Output of a DFT surrogate for real and hypothetical materials.

compound	space group	case	functional	formation energy of a close antisite pair [eV]
Ni₂CoZrP	F4̄3m	Zr/P site exchange, charge: 0	ML-r²SCAN+rVV10	2.9
AlZrCu₂	Fm3̄m	Al/Cu site exchange, charge: 0	ML-r2SCAN	1.3
NbHfSc	P4/nmm	Hf/Nb site exchange, charge: 0	ML-r2SCAN	0.1
Bi₂Hf₄SbP	P3̄m1	P/Bi site exchange, charge: 0	ML-r2SCAN	1.0
Ni₂OC	P6₃/mmc	O/Ni site exchange, charge: 0	ML-r2SCAN	4.9
Cr3Ge	I-4	Ge and Cr on each other's sites, charge: 0	ML-r2SCAN	1.5
FeCr₄AlMn₃	I4/mmm	Cr/Mn site exchange, charge: 0	ML-r2SCAN	-0.1
Cu₅Ge₉Ru₆	Imm2	Ge/Cu site exchange, charge: 0	ML-r2SCAN	1.0
SnPtPdSc	F4̄3m	Pd/Pt site exchange, charge: 0	ML-r2SCAN	0.2
NaZn(CO₃)(OH)	Pmn2₁	Na/Zn site exchange, charge: 0	ML-r2SCAN	1.2
KCsSe	Pnma	K/Cs site exchange, charge: 0	ML-r²SCAN+rVV10	0.3
Ir7Yb	I4/mmm	Yb and Ir on each other's sites, charge: 0	ML-r2SCAN	2.4